| Compound | Symmetry | System | Functional | E$_{surf}$ [J/m^2] |
|---|---|---|---|---|
| Nb3WMo8 | Immm | (011) surface | ML-r2SCAN | 3.26 |
| SnMg2Te4 | C2/m | (110) surface | ML-r2SCAN | 0.21 |
| CaCu$_2$TeO$_6$ | P2$_1$/c | (010) face | ML-r2SCAN | 1.17 |
| W$_3$Pt$_9$CuTa$_3$ | P2/m | (111) face | ML-r2SCAN | 2.42 |
| La4Nd4P2Au2S3 | C2/m | (31-2) surface | ML-r²SCAN+rVV10 | 0.90 |
| Co$_{11}$Gd$_3$B$_4$ | P6/mmm | (10-10) face | ML-r2SCAN | 2.18 |
| Ca$_2$OBr$_2$ | P2$_1$/c | (011) face | ML-r2SCAN | 0.35 |
| BeSiSbP | Cc | (100) face | ML-r2SCAN | 0.95 |
| MnV | Fd-3m | (110) face | ML-PBEsol | 3.21 |
| HfSeS | P3m1 | (01-13) surface | ML-r²SCAN+D4 | 0.50 |
| W$_3$Li$_4$O$_8$ | P-1 | (1-11) face | ML-r²SCAN+U+rVV10 | 1.24 |
| Co$_4$TaAg | F-43m | (110) face | ML-r2SCAN | 2.33 |
| SrNaAsO$_4$ | P6$_3$ | (12-30) face | ML-r2SCAN | 0.76 |
| NbTcO$_4$ | P2$_1$2$_1$2 | (111) face | ML-r2SCAN | 1.47 |
| MgCl2 | P-3m1 | (01-13) surface | ML-r²SCAN+rVV10 | 0.31 |
| KSrN$_2$H$_3$ | P2$_1$/m | (201) face | ML-r2SCAN | 0.24 |
| HgTl$_8$S$_4$ | R-3m | (10-17) face | ML-r²SCAN+rVV10 | 0.27 |
| La$_2$Ba$_2$O$_5$ | Pnma | (121) face | ML-r2SCAN | 0.69 |
| Na2W4O13 | P21 | (110) surface | ML-r2SCAN | 0.68 |
| Ga$_3$Pt$_{12}$Co | P4/mmm | (113) face | ML-r2SCAN | 1.74 |
| CrZr$_2$B$_6$ | P6/mmm | (0001) face | ML-PBEsol | 2.92 |
| Ca4PS2 | Cmcm | (010) surface | ML-r²SCAN+rVV10 | 0.83 |
| Ga$_5$Zn$_6$Mn$_4$Mg$_2$Y$_3$ | Pmm2 | (110) face | ML-PBEsol | 1.39 |
| ZnIr$_5$Sc$_2$B$_2$ | P4/mbm | (210) face | ML-r2SCAN | 2.45 |
| Ca$_2$OCl$_2$ | R-3m | (01-12) face | ML-r²SCAN+rVV10 | 0.45 |
| Cu$_2$LiSe$_2$ | I4/mmm | (102) face | ML-r²SCAN+rVV10 | 0.48 |
| Mg$_7$S$_4$ | Pnma | (010) face | ML-r²SCAN+rVV10 | 0.64 |
| Mo6Cd3C5 | P-6m2 | (10-10) surface | ML-r2SCAN | 1.96 |
| LiMo2Si6 | P6/mmm | (20-21) surface | ML-r²SCAN+rVV10 | 1.81 |
| GaInO | P6$_3$/mmc | (11-20) face | ML-r2SCAN | 0.40 |
| ordered ZnZr$_{0.2}$Ti$_{0.8}$O$_3$ | R-3m | (01-18) face | ML-r2SCAN | 1.02 |
| Ca2AgGe3 | Fddd | (013) surface | ML-r2SCAN | 0.79 |